Estimates for ideal, clean interfaces

cubic HfN(100) on a FeSi-type PdGa(100) substrate; surrogate r²SCAN+rVV10; work of separation 2.44 J/m2
bct Pa(101) on a cubic HfC(100) substrate; surrogate r²SCAN+rVV10; work of separation 3.4 J/m2